Estimates, from a fitted model

# ML-estimated energy gap [eV]; ML-estimated formation enthalpy [eV/atom]; ML-estimated bulk modulus [GPa]; ML-estimated Debye characteristic temperature [kelvins]; ML-estimated Vickers hardness [GPa]
Ag2CdGeO4 = 1.90 -1.09 87 198 2.89
NaPrTe3 = 0.77 -1.19 30.8 161 1.54
MgZn3Se4 = 2.97 -1.01 60 268 1.61
hexagonal Zn0.64Ni0.36O (P6_3mc, #186) = 3.23 -1.60 163 461 5.5
ErIn2.85Sb0.15S6 = 1.48 -1.10 63 263 2.57
YBi(PO4)2 = 4.48 -2.66 94 414 5.7
orthorhombic Tl4Yb2S5 (Pnma, #62) = 1.64 -1.17 35.0 162 1.38
Li0.33Na0.67InSe2 = 2.54 -0.97 35.8 210 1.31
ZnCo2Se4 = 0.61 -0.50 88 296 3.86
EuCu1.4Na0.6GeO4 = 2.36 -2.05 82 335 5.2
Cs0.96Rb0.04CaF3 = 10.83 -3.75 49.7 327 1.17
Nd4InSb0.9Ga0.1S9 = 2.10 -1.74 60 270 3.23
Dy2SnS4.8Se0.2 = 1.61 -1.65 79 291 3.59
As0.75PRuSe0.25 = 0.79 -0.51 163 497 11.2
MgCr2Se4 = 1.41 -0.93 74 266 3.37
AgSbPt2S6 = 1.21 -0.30 46.4 220 2.20